## BeZnSn2As4(100) surface (I-4, tetragonal)
ML-RPBE results
adsorption energy of N by RPBE: 0.37 eV